Estimates, from a fitted model

# ML-estimated energy gap [eV]; ML-estimated bulk modulus [GPa]; ML-estimated thermal conductivity [W/m·K]; ML-estimated Debye temperature [K]
La₃Se₂NO 2.28 68 2.06 249
SrFe₁.₉₈Mo₀.₀₂O₄ 2.40 82 4.12 383
Cs₄HgSe₃.₆S₀.₄HO₀.₅ 1.79 15.5 0.331 116
CaMg₂P₂ 2.15 58 6.7 470
Cs₀.₀₂ScTe₂Tl₀.₉₈ 0.64 34.3 0.94 172
Gd4S3O4 2.63 101 3.21 318
Fe2.94K0.06S4Tl2 (Ibam) 0.74 36.3 1.50 207
Ca₂CePtO₆ 2.21 142 3.38 403
Nd₀.₄CaAl₁.₆S₄ 3.68 48.8 1.27 342
RbCOSb 2.27 19.1 1.71 166
Mg₀.₉₂Ga₁.₆In₀.₄O₄ 4.56 175 9.9 559
Ca4Sb2S9 2.07 37.4 1.66 270
Rb₂Na₃.₇Cs₀.₃Co₂O₅ 1.72 46.3 1.32 281
Fe0.1Mn0.9C2S2N2 3.83 20.4 3.54 246
BeTe0.95Se0.05 2.81 66 31.2 335
Fe₀.₁₇HfSe₀.₅S₁.₅ 0.92 53 2.53 240